# ML estimates for known or invented materials

We ran ML-r²SCAN+rVV10 on Nb(S₂)(As₂S₆) in No. 64 (T/K = 300) and found that its lattice thermal diffusivity (D_lat) is 1.15 mm²/s.
We ran ML-r2SCAN on Ca₃Fe(CN)₃ in No. 176 (T/K = 300) and found that its lattice thermal diffusivity (D_lat) is 1.32 mm²/s.
When YSbS₃ in No. 143 (T/K = 300) is calculated with ML-r²SCAN+U, the lattice thermal diffusivity (D_lat) is 1.02 mm²/s.
We ran ML-r2SCAN on Sr₃CuIrO₆ in No. 15 (T/K = 300) and found that its lattice thermal diffusivity (D_lat) is 1.76 mm²/s.
We ran ML-r²SCAN+rVV10 on Cs₂Ag₂PaI₄ in No. 12 (T/K = 300) and found that its lattice thermal diffusivity (D_lat) is 0.333 mm²/s.
When ScHfSbO₆ in No. 163 (T/K = 300) is calculated with ML-r2SCAN, the lattice thermal diffusivity (D_lat) is 3.40 mm²/s.
We ran ML-r²SCAN+U on MgZnNiF6 in P-31m (at 300 K) and found that its lattice thermal diffusivity (D_lat) is 2.45 mm²/s.
When Sc₃PtO₆ in No. 43 (T/K = 300) is calculated with ML-r2SCAN, the lattice thermal diffusivity (D_lat) is 2.60 mm²/s.
We ran ML-r2SCAN on Ba₂Er₂Sr₂TeO₁₀ in No. 14 (T/K = 300) and found that its lattice thermal diffusivity (D_lat) is 0.93 mm²/s.
We ran ML-r2SCAN on MgAl₃GeN₅ in No. 8 (T/K = 300) and found that its lattice thermal diffusivity (D_lat) is 38.3 mm²/s.
We ran ML-r2SCAN on GdRuO4 in C2/c (at 300 K) and found that its lattice thermal diffusivity (D_lat) is 2.75 mm²/s.
We ran ML-r2SCAN on Cs₂K₂MoO₅ in No. 136 (T/K = 300) and found that its lattice thermal diffusivity (D_lat) is 0.50 mm²/s.
We ran ML-r2SCAN on Ho₂SiTe₄Se in No. 57 (T/K = 300) and found that its lattice thermal diffusivity (D_lat) is 0.67 mm²/s.
When Si2TeSe2 in Cc (at 300 K) is calculated with ML-r²SCAN+rVV10, the lattice thermal diffusivity (D_lat) is 0.65 mm²/s.
When Zn₄Hf₃SnO₁₂ in No. 2 (T/K = 300) is calculated with ML-r2SCAN, the lattice thermal diffusivity (D_lat) is 1.37 mm²/s.
When CaTiHgPtO₆ in No. 44 (T/K = 300) is calculated with ML-r2SCAN, the lattice thermal diffusivity (D_lat) is 1.11 mm²/s.
When BaSr₂Ti₂O₇ in No. 139 (T/K = 300) is calculated with ML-r2SCAN, the lattice thermal diffusivity (D_lat) is 1.66 mm²/s.
When KLiSi2 in I41/acd (at 300 K) is calculated with ML-r2SCAN, the lattice thermal diffusivity (D_lat) is 0.62 mm²/s.
We ran ML-r²SCAN+rVV10 on BaZnS₂ in No. 129 (T/K = 300) and found that its lattice thermal diffusivity (D_lat) is 1.53 mm²/s.
When Sr₂Ca₂Bi₂O in No. 139 (T/K = 300) is calculated with ML-r²SCAN+rVV10, the lattice thermal diffusivity (D_lat) is 2.39 mm²/s.
When Mg2Ti3O8 in C2/m (at 300 K) is calculated with ML-r2SCAN, the lattice thermal diffusivity (D_lat) is 1.80 mm²/s.
We ran ML-r2SCAN on Li2ZnSiSe4 in I-4 (at 300 K) and found that its lattice thermal diffusivity (D_lat) is 4.3 mm²/s.
We ran ML-r2SCAN on Zr₃SnO₈ in No. 3 (T/K = 300) and found that its lattice thermal diffusivity (D_lat) is 3.34 mm²/s.
When MgPbO₃ in No. 161 (T/K = 300) is calculated with ML-r2SCAN, the lattice thermal diffusivity (D_lat) is 4.0 mm²/s.